Machine-learning estimates for materials that may not exist (not simulated directly)

[ML-r2SCAN with HSE06's shift] amorphous ScO0.83N0.447 (remark: a learned potential made the glass; this method failed a lab check): estimated Tauc gap = 3.46 eV
[ML-r2SCAN, quasi-harmonic to first order] TiNb7C12 in Pm: mean linear thermal expansion at 300 K by r2SCAN = 5.5 10⁻⁶/K
[ML-DFT (r2SCAN)] YAgF4 in C2/m, at T = 300 K: isotopically pure lattice thermal conductivity = 1.74 W/(m K)
[ML-DFT (r2SCAN)] Y4Ta3Bi6Sb2WO28 in P2/m: plasma frequency = 1.20 eV
[ML-r2SCAN with HSE06 band edges] ScP/4H-SiC (000-1) interface (remark: this method failed a lab check): electron barrier = 2.12 eV
[ML-r2SCAN+rVV10 with HSE06 band edges] CdBe4Se4S in Imm2, antisite sulfur on the selenium sublattice (S_Se), optimal growth conditions for forming the defect (remark: further charges may be stable): formation energy with Fermi level in mid gap = 0.02 eV
[ML-DFT (r2SCAN)] Al9Cu24SnRh10 in Imm2: shear modulus = 63 GPa
[ML-r2SCAN+rVV10 with HSE06 band edges] monolayer GeS/Mo (110) interface (remark: this method failed a lab check): electron barrier = 1.04 eV
[ML-r2SCAN+rVV10 with HSE06 band edges] cubic GaSb (111)A/hexagonal AgCoO2 (10-14) interface: valence offset (film less substrate) = 1.58 eV
[ML-r2SCAN+D3] amorphous As28Se72 (remark: a learned potential made the glass): estimated gap without tail states = 1.62 eV
[ML-r2SCAN with HSE06 band edges] La4Zr3O12 in P1, cobalt on the zirconium site (Co_Zr) (remark: further charges may be stable): transition level above valence band (+1/0) = 1.40 eV
[ML-r2SCAN with HSE06 band edges] VPd2 on AlGaSb2(001) (remark: this method failed a lab check): electron barrier = 0.54 eV
[ML-DFT (r2SCAN)] Pr3CuO6 in P2/m, (001) face, from the bulk band edges (remark: 4f levels left out): ionization potential = 5.75 eV
[ML-r2SCAN+rVV10] ZnInPS in R3m, (11-20) face, from the bulk band edges: ionization potential = 5.41 eV
[ML-r2SCAN+rVV10] Nb4BSe5 in C2/m, single Se ↔ Nb site swap, charge: 0: energy to exchange two nearby atoms = 6.24 eV
[ML-DFT (r2SCAN)] amorphous (GeO2)0.817(In2O3)0.183 (remark: a learned potential made the glass): static dielectric constant = 9.8
[ML-HSE06 with spin–orbit coupling] AlAsP (43.75% P)/AlGaAs (93.75% Al), strained to GaAs (001) (remark: this method failed a lab check): hole barrier from the first layer into the second = -0.19 eV
[ML-hybrid DFT (HSE06)] V4Co3Ru20Pt in Cmcm: estimated band gap = 0.00 eV
[ML-DFT (r2SCAN)] CaGaAl2 in Pnma: bulk modulus = 58 GPa
[ML-r2SCAN+rVV10] InTaO4 (010)/Pt (001) interface (remark: this method failed a lab check): work of separation = 1.42 J/m²
[ML-DFT (r2SCAN)] CaGaAu2 in I4/mmm: estimated band gap = 0.00 eV
[ML-r2SCAN+rVV10] InSn2S4 in Cmmm (remark: without LO-TO splitting): top optical phonon = 274 cm⁻¹
[ML-DFT (r2SCAN)] SnWS2 in P-6m2: bulk modulus = 77 GPa
[ML-DFT (r2SCAN)] C10H6AgNO2 in P-1: electronic permittivity by r2SCAN = 3.45